# Learned estimates of DFT results for known or invented materials (not first-principles results)

1. CoSi2(111)/Ga(100) stack: ML-r2SCAN+rVV10 shortest distance across 2.42 Å